Machine-learning estimates, not calculations

orthorhombic K₂Se₃(110) covered by tetragonal TeO₂(110) / surrogate r2SCAN+rVV10 / work of separation: 0.8 J/m²